Learned estimates of DFT results for materials that may not exist (not calculations)

The (-111) surface of BaNaScTe3 in P-1 (from the bulk band edges) was studied in ML-HSE06, where its E_vac − E_VBM equals 4.6 eV.
Within ML-r2SCAN+rVV10 with HSE06 band edges, a praseodymium atom occupying a silver lattice site in BaAg2CrS4 in I-42m (under the most favorable growth conditions for the defect) (remark: further charges may be stable) is found to have a defect formation energy at mid-gap of 2.3 eV.
Mg4B6O13 in I-43m was studied in ML-r2SCAN+U, where its bulk modulus B equals 183 GPa.
Within ML-r2SCAN, Li3Mg6Ti19Se9S20 in P-6m2 is found to have a formation energy from the elements of -1.6 eV per atom.
The (101) surface of VMo2Si in P42/mmc was studied in ML-r2SCAN+rVV10, where its electron work function equals 4.3 eV.
Within ML-r2SCAN+rVV10 on a learned potential's paths, fluorine vacancy diffusion in CdSnSb2F16 in Cm (ion charge: -1, path: the easiest) is found to have a migration barrier Em of 0.4 eV.
Co5ReO4 in P2/m was studied in ML-r2SCAN, where its formation energy from the elements equals -0.8 eV per atom.
TiNb3Si2Ge6Mo6 in I-42m was studied in ML-LDA, where its bulk modulus B equals 219 GPa.
Zr2TiB4N in R-3m was studied in ML-r2SCAN, where its electron-phonon resistivity at 300 K equals 12 μΩ-cm.
Within ML-r2SCAN, CsAgHfTeS2 in P2_1/m is found to have a formation energy from the elements of -1.3 eV per atom.
a Nb3Rh/InAs(100) stack was studied in ML-r2SCAN with HSE06 band edges (remark: this method failed a lab check), where its n-type Schottky barrier height equals -0.4 eV.
Sc3Co2Al in C2/m was studied in ML-r2SCAN, where its formation energy from the elements equals -0.3 eV per atom.
Within ML-r2SCAN, a dilute Fe solute in Sr in Im-3m is found to have a dissolution energy from the elemental solute of 1.6 eV.
Within ML-r2SCAN+rVV10, Na2Ca2(SeO3)3 in Amm2 is found to have a bulk modulus B of 52 GPa.
Na2RbBi2Cl9 in P321 was studied in ML-r2SCAN+rVV10, where its predicted VBM–CBM gap equals 3.7 eV.
Sr3VAs3O in Pnma was studied in ML-r2SCAN+rVV10, where its r2SCAN-BTE orientationally averaged lattice thermal conductivity at 300 K in the isotopically pure limit equals 4 W/m-K.
Within ML-r2SCAN+rVV10, glassy Hf0.29Zr0.24Ge0.24Al0.23O1.885 (remark: a learned potential made the glass) is found to have a ρ of 6.0 g/cm^3.
Within ML-HSE06, FrAg(NO3)2 in C2/m is found to have a predicted VBM–CBM gap of 4.5 eV.
Within ML-r2SCAN+rVV10, Al7Zn7Te2Rh4S2 in Imm2 is found to have an elastic shear modulus of 36 GPa.
CsGaS2(010) surface in C2/c was studied in ML-r2SCAN, where its E_vac − E_VBM equals 4.9 eV.
Within ML-r2SCAN, TiAl2Si in P42/mmc is found to have a bulk modulus B of 123 GPa.
W3MoS6Se2 in P3m1 was studied in ML-r2SCAN+rVV10, where its electron band mass equals 0.5 m₀.
Within ML-r2SCAN with hybrid band edges, amorphous AlLuO3 on monolayer WSe2 (remark: a learned potential made the glass; this method failed a lab check) is found to have a conduction band discontinuity ΔEc (positive if higher in the insulator) of 2.0 eV.
Y3MgSn2 in Pnma was studied in ML-r2SCAN, quasi-harmonic to first order, where its mean linear thermal expansion coefficient at 300 K from r2SCAN equals 12 ppm/°C.